Estimated by a model fitted to DFT

Q: What does ML-predicted r2SCAN+rVV10 give for Fm-3m Al(110) on Fd-3m Si(100) (remark: this method failed a lab check: work of separation)?
A: The work of separation is 1.92 J/m2.